compound & space group & theory & birefringence \\
\hline
orthorhombic SrMgZnS$_3$ & Pmn2$_1$, orthorhombic & ML-r2SCAN, of the electrons alone, at long wavelengths & 0.048 \\
triclinic La$_4$Hf$_3$O$_{12}$ & P-1, triclinic & ML-DFT-r2SCAN & 0.052 \\